Predictions of a model fitted to DFT for known or invented materials:

When Gd6TcO12 (R-3) is calculated with ML-DFT (r2SCAN), the hole effective mass mh* is 8.2 mₑ.
We ran ML-hybrid DFT (HSE06) on La₄Cr₃Ga₄Rh (Pnma, no. 62) and found that its estimated bandgap energy is 0.00 eV.
When amorphous Ti0.6Nb0.4O2.2 on GaN is calculated with ML-r2SCAN with hybrid band edges (remark: a learned potential made the glass; this method failed a lab check), the CBO (Ti₀.₆Nb₀.₄O₂.₂ relative to GaN) is 0.70 eV.
When V3SbO (Pm-3m) is calculated with ML-r2SCAN+rVV10, the formation energy per atom is -0.95 eV atom⁻¹.
When the (0001) surface of KTiAlSe3O12 (P-3) is calculated with ML-DFT (r2SCAN), the valence band maximum below the vacuum level is 6.27 eV.
We ran an ML model of a dielectric-dependent hybrid + SOC on the SrSnO₃/SrZr₀.₇₅Ti₀.₂₅O₃ heterojunction, pseudomorphic on Ba₀.₅Pb₀.₅SnO₃(001) (remark: this method failed a lab check) and found that its CBO (SrZr₀.₇₅Ti₀.₂₅O₃ relative to SrSnO₃) is 0.96 eV.
We ran ML-r2SCAN+rVV10 with HSE06 band edges on Pnnm PtGe2(101) on I-42d CuInS2(110) (remark: this method failed a lab check) and found that its Schottky barrier height for electrons is 0.32 eV.
When NiAl(110) on top of pseudobrookite-type Ta₃N₅(011) is calculated with ML-r2SCAN+rVV10 (remark: this method failed a lab check), the interface separation energy is 1.40 J m⁻².
When Al₀.₄₇Si₀.₄Ti₀.₁₃Ox glass is calculated with ML-DFT (r2SCAN) (remark: a learned potential made the glass), the estimated bandgap energy with band tails included is 3.11 eV.
We ran ML-r2SCAN and HSE06 on Ca₄N₂ClF (R3̄m, no. 166) and found that its static dielectric constant ε0 is 13.8.
When Pd6SiSb2 (P-62m) is calculated with ML-DFT (r2SCAN), the bare plasma frequency ωpl is 4.31 eV.
We ran ML-DFT (r2SCAN) on Ti4Mo3 (P63/mmc) and found that its formation energy per atom is -0.03 eV atom⁻¹.
When NiAl(110) on top of rock salt-type ZrC(001) is calculated with ML-r2SCAN+rVV10 (remark: this method failed a lab check), the interface separation energy is 2.32 J m⁻².
When BaRu on an a-Al₂O₃ substrate is calculated with ML-DFT (r2SCAN) (remark: a learned potential made the glass), the work of adhesion Wad for rigid separation is 1.80 J m⁻².
We ran ML-r2SCAN with HSE06 band edges on Ru2B3 on 4H-SiC(000-1) (remark: this method failed a lab check) and found that its Schottky barrier height for electrons is 1.02 eV.
We ran ML-hybrid DFT (HSE06) on Mg3Al2Sb4 (C2/m) and found that its estimated bandgap energy is 0.06 eV.
We ran ML-r2SCAN+U on Zn2ScAsO6 (C2/c) and found that its static dielectric constant ε0 is 12.9.
We ran ML-r2SCAN, quasi-harmonic to first order on Ba4Pd (I4/mmm) and found that its r2SCAN-calculated average linear thermal expansivity at T = 300 K is 18.4 ppm/°C.
When the GaPSb (Sb fraction 0.75)/In₀.₈₇₅Al₀.₁₂₅P₀.₈₁₂₅Sb₀.₁₈₇₅ heterojunction, pseudomorphic on Al₀.₈₁₂₅Ga₀.₁₈₇₅Sb(001) is calculated with ML-HSE06 + SOC (remark: this method failed a lab check), the CBO (In₀.₈₇₅Al₀.₁₂₅P₀.₈₁₂₅Sb₀.₁₈₇₅ relative to GaP₀.₂₅Sb₀.₇₅) is -0.11 eV.
We ran ML-r2SCAN+rVV10 with HSE06 band edges on Rh₂S₃(100) contacted by Cu(100), lattice match 2 (remark: this method failed a lab check) and found that its Schottky barrier height for electrons is 0.46 eV.
When FrAl₃SnSb₂ (P4₂/mmc, no. 131) (temperature: 300) is calculated with ML-DFT (r2SCAN), the mean κ_lat at 300 K with no phonon–isotope scattering (r2SCAN phonon BTE) is 1.84 W/m-K.
When Fe3CrP4O16 (P2221) is calculated with ML-r2SCAN+U (remark: without LO-TO splitting), the highest-frequency Γ mode without LO–TO splitting is 1207 1/cm.
We ran ML-DFT (r2SCAN) on tantalum calcium oxynitride glass (Ta₀.₇₂Ca₀.₂₈O₀.₆₀₃N₀.₉₈₄) (remark: a learned potential made the glass) and found that its low-frequency dielectric constant is 21.9.
When the HfGeS₃ (010) surface (Cmc2₁, no. 36) is calculated with ML-r2SCAN+rVV10, the surface energy is 0.15 J m⁻².
We ran ML-DFT (PBEsol) on Ho3Ti7Ga8Cu7Ir10 (P63/mmc) and found that its room-temperature resistivity is 133 μΩ-cm.
When Lu₄InTe₃ (P2/c, no. 13) is calculated with ML-DFT (r2SCAN), the estimated bandgap energy is 0.00 eV.
We ran ML-DFT (r2SCAN) on the Co₆Zn₅ (010) surface (Ibam, no. 72) and found that its surface energy is 1.58 J m⁻².
We ran ML-DFT (r2SCAN) on Sr₂Fe₆CoCuSb₃Pd₄ (Pbcm, no. 57) and found that its bare plasma frequency ωpl is 2.67 eV.
We ran ML-r2SCAN with HSE06 band edges on a C dopant on an O site in Ba₂ZrO₄ (I4/mmm, no. 139) (growth conditions most conducive to defect formation) (remark: further charges may be stable) and found that its formation energy for EF in the middle of the band gap is 2.98 eV.
We ran ML-r2SCAN+D4 on SnAs₂O₆ (P3̄1m, no. 162) and found that its estimated bandgap energy is 2.05 eV.
We ran ML-DFT (r2SCAN) on TiCoPtAl (F4̄3m, no. 216) and found that its bare plasma frequency ωpl is 1.89 eV.
When MgCu₂O₃ (Cmc2₁, no. 36) is calculated with ML-hybrid DFT (HSE06), the estimated bandgap energy is 3.06 eV.